{"formula": "BiSrNaK2O4(010) slab", "sg": "P-1, no. 2", "xc": "ML-DFT (r2SCAN)", "ionization potential [eV]": 3.5}
{"formula": "K2BiPaO6", "sg": "P23", "case": "(110) surface", "xc": "ML-DFT (r2SCAN)", "ionization potential [eV]": 5.6}
{"formula": "Ga6Zn6Ca", "sg": "R-3m, no. 166", "xc": "ML-DFT (r2SCAN)", "plasma frequency [eV]": 6.4}
{"formula": "Zn4TiZr3O12(210) slab", "sg": "Pnn2, no. 34", "xc": "ML-DFT (r2SCAN)", "ionization potential [eV]": 6.4}
{"formula": "Y2In/SiGe(110) Schottky contact", "xc": "ML-DFT (r2SCAN)", "interface energy [J/m²]": -0.8}
{"formula": "InAuAg6", "sg": "P-6m2, no. 187", "xc": "ML-DFT (r2SCAN)", "formation energy [eV/atom]": -0.1}
{"formula": "NiGe3", "sg": "C2/m, no. 12", "case": "paired Ge-on-Ni and Ni-on-Ge antisites, charge: 0", "xc": "ML-DFT (r2SCAN)", "energy to exchange two nearby atoms [eV]": 1.7}
{"formula": "melt-quenched amorphous Si0.59Sr0.41O0.636N0.636", "xc": "ML-DFT (r2SCAN)", "remark": "a learned potential made the glass", "static dielectric constant": 11}
{"formula": "hafnium carbonate (Hf(CO3)2)", "sg": "P63/mmc, no. 194", "xc": "ML-r²SCAN+rVV10", "predicted band gap [eV]": 4.0}
{"formula": "Bi2BaO6(0001) slab", "sg": "P-31m, no. 162", "xc": "ML-DFT (r2SCAN)", "surface energy [J/m2]": 0.7}
{"formula": "CdHgMg2Se4", "sg": "I-42m, no. 121", "xc": "ML-r²SCAN+rVV10", "bulk modulus [GPa]": 52}
{"formula": "Ba2ZrS4", "sg": "Pbam", "xc": "ML-DFT (r2SCAN)", "electronic permittivity": 5.9}
{"formula": "Al3AuV12(001) slab", "sg": "Pmmm, no. 47", "xc": "ML-DFT (r2SCAN)", "work function [eV]": 4.2}
{"formula": "Au(111) in contact with ruthenium diboride-structured RuB2(110)", "xc": "ML-r²SCAN+rVV10", "remark": "this method failed a lab check", "work of separation [J/m²]": 2.7}
{"formula": "Zr3TeN6(111) slab", "sg": "Ia-3, no. 206", "xc": "ML-DFT (r2SCAN)", "ionization potential [eV]": 5.1}
{"formula": "AcNaOSe", "sg": "P4/nmm, no. 129", "case": "neutral oxygen monovacancy (VO), O-rich", "xc": "ML-DFT (r2SCAN)", "formation energy [eV]": 6.9}
{"formula": "SmAc3Te8I4", "sg": "Cmcm, no. 63", "case": "at 300 K", "xc": "ML-r²SCAN+rVV10", "isotopically pure lattice thermal conductivity [W/(m K)]": 1.0}
{"formula": "Ni2NbSe12I7", "sg": "Cm, no. 8", "xc": "ML-DD-r²SCANH with spin-orbit coupling", "predicted band gap [eV]": 1.3}
{"formula": "Tc in Co at 650 K", "xc": "ML-DFT (r2SCAN)", "free energy of segregation to grain boundaries [eV]": -0.2}
{"formula": "K/β-Ga2O3(100) Schottky contact", "xc": "ML-DFT (r2SCAN)", "interface energy [J/m²]": -1.2}
{"formula": "amorphous Si62Zr21Mo17 oxynitride with 49% N", "xc": "ML-r²SCAN with HSE06's shift", "remark": "a learned potential made the glass; this method failed a lab check", "predicted Tauc gap [eV]": 3.4}
{"formula": "orthorhombic InGaN2(010) [wurtzite (10-10)] with a rhombohedral Cs2O(0001) overlayer, coincidence cell 2", "xc": "ML-r²SCAN+rVV10", "remark": "this method failed a lab check", "work of separation [J/m²]": 0.5}
{"formula": "La2Y4Mn12Zn6Co3", "sg": "P4mm", "xc": "ML-DFT (r2SCAN)", "plasma frequency [eV]": 1.9}
{"formula": "ML phosphorene in contact with CoSi2(111)", "xc": "ML-r²SCAN+rVV10 with HSE06 band edges", "remark": "this method failed a lab check", "electron barrier [eV]": 0.6}